ZrO$_{2}$ with a crystalline Re$_{3}$WC$_{4}$ overlayer, with 7 O/nm² at the interface / ML-DFT-r2SCAN (remark: a learned potential made the glass; this method failed a lab check) / effective gate work function φ$_{m}$,eff: 4.48 eV
Ru3Bi on amorphous Al2O3 / ML-DFT-r2SCAN (remark: a learned potential made the glass; this method failed a lab check) / effective gate work function φ$_{m}$,eff: 4.30 eV
crystalline CdNb on amorphous ZrO2 / ML-DFT-r2SCAN (remark: a learned potential made the glass; this method failed a lab check) / effective gate work function φ$_{m}$,eff: 3.67 eV
Al$_{2}$O$_{3}$ with an IrRh overlayer / ML-DFT-r2SCAN (remark: a learned potential made the glass; this method failed a lab check) / effective gate work function φ$_{m}$,eff: 4.89 eV
HfO$_{2}$ with a RuPd overlayer / ML-DFT-r2SCAN (remark: a learned potential made the glass; this method failed a lab check) / effective gate work function φ$_{m}$,eff: 4.63 eV
HfO$_{2}$ with a crystalline Ta$_{3}$NbC$_{4}$ overlayer / ML-DFT-r2SCAN (remark: a learned potential made the glass; this method failed a lab check) / effective gate work function φ$_{m}$,eff: 3.95 eV
Al$_{2}$O$_{3}$ with a MnTi overlayer / ML-DFT-r2SCAN (remark: a learned potential made the glass; this method failed a lab check) / effective gate work function φ$_{m}$,eff: 3.68 eV
HfO$_{2}$ with a SbTa overlayer, with 4.5 O/nm² at the interface / ML-DFT-r2SCAN (remark: a learned potential made the glass; this method failed a lab check) / effective gate work function φ$_{m}$,eff: 4.63 eV
HfO$_{2}$ with a Re$_{3}$Ir overlayer / ML-DFT-r2SCAN (remark: a learned potential made the glass; this method failed a lab check) / effective gate work function φ$_{m}$,eff: 4.27 eV
AuPt on amorphous Al2O3 with 7 O/nm² between them / ML-DFT-r2SCAN (remark: a learned potential made the glass; this method failed a lab check) / effective gate work function φ$_{m}$,eff: 6.49 eV
ZrO$_{2}$ with a crystalline WZrN$_{2}$ overlayer / ML-DFT-r2SCAN (remark: a learned potential made the glass; this method failed a lab check) / effective gate work function φ$_{m}$,eff: 4.16 eV
HfSiO$_{4}$ with a crystalline Ag$_{3}$MoN$_{4}$ overlayer / ML-DFT-r2SCAN (remark: a learned potential made the glass; this method failed a lab check) / effective gate work function φ$_{m}$,eff: 4.42 eV
Al$_{2}$O$_{3}$ with a ScSi overlayer / ML-DFT-r2SCAN (remark: a learned potential made the glass; this method failed a lab check) / effective gate work function φ$_{m}$,eff: 3.56 eV
ZrO$_{2}$ with a largely disordered Al$_{3}$Cr overlayer, with 2 O/nm² at the interface / ML-DFT-r2SCAN (remark: a learned potential made the glass; this method failed a lab check) / effective gate work function φ$_{m}$,eff: 3.61 eV
ZrO$_{2}$ with an AlMg overlayer, with 7 O/nm² at the interface / ML-DFT-r2SCAN (remark: a learned potential made the glass; this method failed a lab check) / effective gate work function φ$_{m}$,eff: 3.46 eV
Al$_{2}$O$_{3}$ with a crystalline NbW overlayer, with 2 O/nm² at the interface / ML-DFT-r2SCAN (remark: a learned potential made the glass; this method failed a lab check) / effective gate work function φ$_{m}$,eff: 4.13 eV
ZrO$_{2}$ with a GaY overlayer / ML-DFT-r2SCAN (remark: a learned potential made the glass; this method failed a lab check) / effective gate work function φ$_{m}$,eff: 3.57 eV
ZrO$_{2}$ with a largely disordered Ta$_{3}$Ca overlayer / ML-DFT-r2SCAN (remark: a learned potential made the glass; this method failed a lab check) / effective gate work function φ$_{m}$,eff: 3.53 eV
AlRe on amorphous HfSiO4 with 2 O/nm² between them / ML-DFT-r2SCAN (remark: a learned potential made the glass; this method failed a lab check) / effective gate work function φ$_{m}$,eff: 4.27 eV
ZrO$_{2}$ with a Pt$_{3}$Sn overlayer / ML-DFT-r2SCAN (remark: a learned potential made the glass; this method failed a lab check) / effective gate work function φ$_{m}$,eff: 4.78 eV
Pt3Mo on amorphous SiO2 / ML-DFT-r2SCAN (remark: a learned potential made the glass; this method failed a lab check) / effective gate work function φ$_{m}$,eff: 4.88 eV
Al$_{2}$O$_{3}$ with a crystalline Ti$_{3}$Ag overlayer, with 2 O/nm² at the interface / ML-DFT-r2SCAN (remark: a learned potential made the glass; this method failed a lab check) / effective gate work function φ$_{m}$,eff: 3.73 eV
SiO$_{2}$ with a Ti$_{3}$V overlayer / ML-DFT-r2SCAN (remark: a learned potential made the glass; this method failed a lab check) / effective gate work function φ$_{m}$,eff: 3.75 eV
HfO$_{2}$ with a crystalline Rh$_{3}$Ti overlayer / ML-DFT-r2SCAN (remark: a learned potential made the glass; this method failed a lab check) / effective gate work function φ$_{m}$,eff: 4.46 eV